1. Zn₂Cd₃SSe₄ (P-1), at 300 K: ML-r2SCAN+rVV10 lattice contribution to thermal conductivity in the isotopically pure limit 4 W/m-K
2. SbPO₂F₆ (I4mm): ML-DD-RSH-CAM with spin-orbit coupling predicted energy gap 10.4 eV
3. amorphous Si47B36Co17 oxide: ML-r2SCAN+rVV10 (remark: a learned potential made the glass) tensile modulus 47 GPa
4. Ir₄Fe (R-3m): ML-DFT-r2SCAN resistivity ρ at 300 K 11 μΩ·cm